Compound  Symmetry  Functional  E(lowest non-FM order) − E(FM) [meV per magnetic atom]
Zn4VP4O15  I4/mmm  ML-r2SCAN+U  0